Output of a DFT surrogate for real and hypothetical materials:

| Compound | Space group | Method | Result |
|---|---|---|---|
| C₂NSr₆ | C2/m, no. 12 | ML-r2SCAN+rVV10 | universal anisotropic index 6.2 |
| Al₄PbPd₅Sc | Pmmm, no. 47 | ML-r2SCAN | ε″(633 nm) 15.1 |
| Ag₂MgSiTe₄ | I4̄, no. 82 | ML-r2SCAN+rVV10 | m*_DOS (electrons) 0.197 m₀ |
| Ba3GaAs3 | Cmce | ML-r2SCAN+rVV10 | Debye temperature θD 207 K |